ML estimates

formula, symmetry, system, method, remark, result
glassy Mg₀.₆₅Si₀.₃₅OxNy (N/(N+O) = 0.5), -, -, ML-r²SCAN with HSE06's shift, a learned potential made the glass; this method failed a lab check, predicted Tauc optical gap 4.02 eV
amorphous HfSiO₄ with a crystalline Ir₃AlN₄ metal gate, -, -, ML-r²SCAN, a learned potential made the glass; this method failed a lab check, metal gate effective work function 4.83 eV
Sr₂Fe₁₀AgO₂₀, #182, -, ML-r²SCAN+U, -, heat of formation -1.67 eV per atom
GaP₅H₁₀SeN₁₂, #21, -, ML-r²SCAN+rVV10, -, electron effective mass 0.93 mₑ
RhPtIn, #129, -, ML-r²SCAN, -, plasma frequency 5.01 eV
Mn₃O₂F₄, #136, -, ML-r²SCAN+U+rVV10, without LO-TO splitting, highest optical phonon frequency at Γ 665 1/cm
La2MgZn16, R3m, (11-20) surface, ML-r²SCAN, -, work function 3.96 eV
Sm₂RhSi (001) surface, #38, -, ML-r²SCAN, -, work function 2.58 eV
monolayer WSSe (S side down) on Ag(111), -, -, ML-r²SCAN+rVV10 with HSE06 band edges, this method failed a lab check, Ec − EF at the interface 0.33 eV
tetragonal NbAs(101)/NdVO₄(001) (P2₁/c), -, -, ML-r²SCAN+rVV10 with HSE06 band edges, this method failed a lab check; 4f levels left out, Ec − EF at the interface 0.72 eV
tetragonal ZrAl₃(001)/tetragonal TeO₂(101), -, -, ML-r²SCAN+rVV10 with HSE06 band edges, this method failed a lab check, Ec − EF at the interface 1.38 eV
glassy Si₀.₆₃Al₀.₃Y₀.₀₇OxNy (N/(N+O) = 0.24), -, -, an ML model of a learned potential, -, volumetric mass density 2.84 g/cm3
Fe(110)/scheelite-type HfGeO₄(112), -, -, ML-r²SCAN+rVV10 with HSE06 band edges, -, Ec − EF at the interface 2.54 eV
GaTe, #160, "neutral Ga-site vacancy, Ga-rich growth conditions", ML-r²SCAN+rVV10, -, E_form 1.68 eV
amorphous Si₀.₆Sm₀.₄O₁.₈/GaN stack, -, -, ML-r²SCAN with hybrid band edges, a learned potential made the glass; this method failed a lab check; 4f levels left out, "conduction band offset (CBO, Si₀.₆Sm₀.₄O₁.₈ relative to GaN) 2.98 eV"
glassy Al₂O₃/Ta₂O₅-doped SiO₂ (11.2 mol% Al₂O₃ and 7.1 mol% Ta₂O₅), -, -, ML-r²SCAN+rVV10, a learned potential made the glass, per-atom formation energy -2.99 eV per atom